Estimates, from a fitted model

Columns: ML-estimated highest phonon frequency [cm⁻¹]; ML-estimated volume per atom [Å³]; ML-estimated Debye temperature [K]; ML-estimated total thermal conductivity [W/(cm K)]; ML-estimated modulus of compression [GPa]
As2SnO7 1006 13.62 411 0.083 66
Y₂SrPtO₆ [P2₁/c, No. 14] 677 13.06 408 0.0258 156
NaAl(NH₂)₄ 3460 9.58 443 0.0233 25.3
Pb₂Te₀.₀₅W₀.₉₅O₅ 938 17.04 181 0.0111 34.1
KYbTe₂ 143 34.1 160 0.0139 33.1
CeK8O6 409 20.2 322 0.0202 42.0
SrAlSnH 1150 22.6 302 0.0387 40.2
W₀.₉₂Mo₀.₀₈N₀.₉₈ 569 10.19 488 0.276 396